Output of a DFT surrogate for known or invented materials (not calculations).

crystal, symmetry, system, theory, remark, (+1/0) level relative to the valence band maximum [eV]
orthorhombic Rb₃BS₃, #62, sulfur-site hydrogen, ML-HSE06 hybrid DFT, further charges may be stable, 2.1
tetragonal BeMg₃Te₄, #121, antisite tellurium on the magnesium sublattice, ML-HSE06 hybrid DFT, further charges may be stable, 0.8